Approximate values: calculated results with some random noise added.

For the bulk-to-site segregation energy for As in a void on the film side of the a-Zr$_{0.50}$Si$_{0.50}$/Si interface (sample 2, site 2, coordinated by 4 Zr and 3 Si), the approximate HSE06 with spin–orbit coupling value is about -1.36 eV.
Here the pairing energy (isolated defects minus complex) for N$_{\mathrm{O}}$ (q = -1) + Si$_{\mathrm{Hf}}$ (q = -2) → (N$_{\mathrm{O}}$–Si$_{\mathrm{Hf}}$) (q = -3) for a complex of N at the O position and Si at the Hf position in polar orthorhombic hafnium oxide (#29) (remark: some electrons of N_O–Si_Hf(-3) may be the host's own) is given by approximate r2SCAN as about -0.14 eV.
Checked the approximate r2SCAN lowest energy found relative to the nearest-neighbour configuration for defects 3.22 Å apart in charge state +2 for a complex of F at the O position and Ge at the Al position in sapphire (alumina) and got -0.07 eV.
Question: For selenium substituted for arsenic at the interface of Al$_{0.5}$Ga$_{0.5}$As grown on GaAs(001) (1.56×10¹⁴ per cm²), what is the E$_{seg}$ (relative to bulk Al$_{0.5}$Ga$_{0.5}$As) in approximate r2SCAN? Answer: -0.03 eV.
With the approximate r²SCAN+rVV10 with HSE06 band edges functional, the valence band discontinuity ΔE$_v$ (positive if higher in LaOBr) for 1L-PbO/1L-LaOBr (remark: this method failed a lab check: barrier for holes) works out to about -2.2 eV.
The entry for F in an interfacial interstitial site of the Si-on-Si$_{0.75}$Ge$_{0.25}$(001) heterostructure (1.66×10¹⁴ per cm²) (remark: the alloy is an ordered stand-in) records the approximate HSE06 interface segregation energy E$_{seg}$ with respect to bulk Si as 0.0 eV.
